Surrogate-model predictions

{"compound": "Cmcm Nb2B3(010)/Pna21 ZnCl2(110) junction", "method": "surrogate r2SCAN+rVV10", "remark": "this method failed a lab check: work of separation", "work of separation [J/m²]": 1.4}
{"compound": "P42/mnm MnO2(100) on F-43m InP(110)", "method": "surrogate r2SCAN+rVV10", "work of separation [J/m²]": 1.3}